At the ML-r2SCAN+rVV10 with HSE06 band edges level, an indium monoselenide (0001) (R3m)/HoNiSb (110) (F-43m) heterostructure (remark: 4f levels left out) shows a barrier height for holes going from InSe to HoNiSb of -0.88 eV. According to ML-r2SCAN+rVV10 with HSE06 band edges, a barium fluoride (110) (Fm-3m)/calcium stannate (100) (Pnma) heterostructure, coincidence cell 2 has a barrier height for holes going from BaF2 to CaSnO3 of -2.28 eV. At the ML-r2SCAN+rVV10 with HSE06 band edges level, a NbRuSb (110) (F-43m)/gallium arsenide (110) (F-43m) heterostructure, coincidence cell 2 shows a barrier height for holes going from NbRuSb to GaAs of 0.21 eV. According to ML-r2SCAN+rVV10 with HSE06 band edges, P3121 Se(10-10) on P-3m1 BaMg2As2(10-11) has a barrier height for holes going from Se to BaMg2As2 of -0.64 eV. According to ML-r2SCAN+rVV10 with HSE06 band edges, R-3 SbI3(10-11) on I41/amd YPO4(110) has a barrier height for holes going from SbI3 to YPO4 of 2.63 eV. According to ML-r2SCAN+rVV10 with HSE06 band edges, an indium monosulfide (010) (Pnnm)/bismuth indate (010) (Pna21) heterostructure has a barrier height for holes going from InS to BiInO3 of 1.23 eV. According to ML-r2SCAN+rVV10 with HSE06 band edges, a zirconium disulfide (0001) (P-3m1)/chromium germanium telluride (0001) (R-3) heterostructure has a barrier height for holes going from ZrS2 to CrGeTe3 of -1.24 eV. At the ML-r2SCAN+rVV10 with HSE06 band edges level, a gallium phosphate (10-10) (P3121)/copper gallium diselenide (101) (I-42d) heterostructure shows a barrier height for holes going from GaPO4 to CuGaSe2 of -4.82 eV. At the ML-r2SCAN+rVV10 with HSE06 band edges level, an aluminum nitride (10-10) (P63mc)/SiGe (110) (F-43m) heterostructure shows a barrier height for holes going from AlN to SiGe of -2.97 eV. According to ML-r2SCAN+rVV10 with HSE06 band edges, a germanium telluride (110) (Fm-3m)/BaMg2Sb2 (0001) (P-3m1) heterostructure has a barrier height for holes going from GeTe to BaMg2Sb2 of 0.30 eV. According to ML-r2SCAN+rVV10 with HSE06 band edges, a potassium magnesium fluoride (100) (Pm-3m)/magnesium oxide (100) (Fm-3m) heterostructure has a barrier height for holes going from KMgF3 to MgO of -3.46 eV. At the ML-r2SCAN+rVV10 with HSE06 band edges level, a lanthanum oxide (01-11) (P-3m1)/silica (10-10) (P3221) heterostructure shows a barrier height for holes going from La2O3 to SiO2 of 1.67 eV. According to ML-r2SCAN+rVV10 with HSE06 band edges, I-42m Ag2BaGeS4(001) on F-43m AlSb(100) has a barrier height for holes going from Ag2BaGeS4 to AlSb of -0.69 eV. According to ML-r2SCAN+rVV10 with HSE06 band edges, Cmcm CaPtO3(010) on I-42m Cu2ZnGeS4(001) has a barrier height for holes going from CaPtO3 to Cu2ZnGeS4 of -0.29 eV. According to ML-r2SCAN+rVV10 with HSE06 band edges, a zinc monoarsenide (001) (Pbca)/LaAsTe (101) (Pnma) heterostructure has a barrier height for holes going from ZnAs to LaAsTe of -0.06 eV. At the ML-r2SCAN+rVV10 with HSE06 band edges level, Fm-3m NaBr(100) on F-43m SiC(110) shows a barrier height for holes going from NaBr to SiC of -1.84 eV. According to ML-r2SCAN+rVV10 with HSE06 band edges, Fm-3m PbSe(100) on P-4m2 CdZnTe2(100) [zincblende (110)], fit 2 has a barrier height for holes going from PbSe to CdZnTe2 of 0.27 eV. According to ML-r2SCAN+rVV10 with HSE06 band edges, P-4m2 InGaP2(100) [zincblende (110)] on F-43m NbFeSb(100) has a barrier height for holes going from InGaP2 to NbFeSb of -0.08 eV. According to ML-r2SCAN+rVV10 with HSE06 band edges, Pnma MoO3(100) on C2/m Ga2O3(100) has a barrier height for holes going from MoO3 to Ga2O3 of -1.70 eV. According to ML-r2SCAN+rVV10 with HSE06 band edges, a tellurium (10-10) (P3121)/silver aluminum sulfide (101) (I-42d) heterostructure has a barrier height for holes going from Te to AgAlS2 of 1.34 eV. At the ML-r2SCAN+rVV10 with HSE06 band edges level, a rubidium bromide (110) (Fm-3m)/Rb2PtS2 (001) (Immm) heterostructure shows a barrier height for holes going from RbBr to Rb2PtS2 of -2.92 eV. According to ML-r2SCAN+rVV10 with HSE06 band edges, Pnma SrGd2O4(001) on P21/c La2SiO5(100) (remark: 4f levels left out) has a barrier height for holes going from SrGd2O4 to La2SiO5 of 0.59 eV. At the ML-r2SCAN+rVV10 with HSE06 band edges level, an antimony triiodide (0001) (R-3)/Ag2BaS2 (0001) (P-3m1) heterostructure shows a barrier height for holes going from SbI3 to Ag2BaS2 of -1.18 eV. At the ML-r2SCAN+rVV10 with HSE06 band edges level, P63mc InN(11-20) on I-42d AgGaO2(101) shows a barrier height for holes going from InN to AgGaO2 of 0.36 eV. According to ML-r2SCAN+rVV10 with HSE06 band edges, I4/mmm Ba3In2O6(001) on I-42d CuInS2(110) has a barrier height for holes going from Ba3In2O6 to CuInS2 of -1.27 eV. According to ML-r2SCAN+rVV10 with HSE06 band edges, a magnesium tungstate (010) (P2/c)/thallium fluoroberyllate (100) (Pnma) heterostructure has a barrier height for holes going from MgWO4 to Tl2BeF4 of -0.44 eV. At the ML-r2SCAN+rVV10 with HSE06 band edges level, Fm-3m GeTe(100) on P63/mmc GaSe(0001) shows a barrier height for holes going from GeTe to GaSe of 1.14 eV. At the ML-r2SCAN+rVV10 with HSE06 band edges level, a calcium stannate (01-12) (R-3)/vanadium pentoxide (001) (P21/m) heterostructure shows a barrier height for holes going from CaSnO3 to V2O5 of 1.43 eV. According to ML-r2SCAN+rVV10 with HSE06 band edges, a hafnium oxide (011) (Pbca)/rubidium telluride (111) (Fm-3m) heterostructure has a barrier height for holes going from HfO2 to Rb2Te of -2.23 eV. According to ML-r2SCAN+rVV10 with HSE06 band edges, a distrontium germanide (001) (Pnma)/tribarium silicate (112) (I4/mcm) heterostructure has a barrier height for holes going from Sr2Ge to Ba3SiO5 of 3.33 eV. At the ML-r2SCAN+rVV10 with HSE06 band edges level, a zinc tungstate (010) (P2/c)/zinc tin arsenide (100) (I-42d) heterostructure shows a barrier height for holes going from ZnWO4 to ZnSnAs2 of -3.28 eV. According to ML-r2SCAN+rVV10 with HSE06 band edges, an YCuS2 (100) (Pnma)/InGaAs2 (001) (P-4m2) [zincblende (100)] heterostructure has a barrier height for holes going from YCuS2 to InGaAs2 of -1.47 eV.